# Surrogate-model predictions for known or invented materials (not first-principles results)

Formula; Space group; Functional; Reflectivity for light of wavelength 550 nm [%]
V3Co2Pd2; Cmmm; ML-r²SCAN; 61.2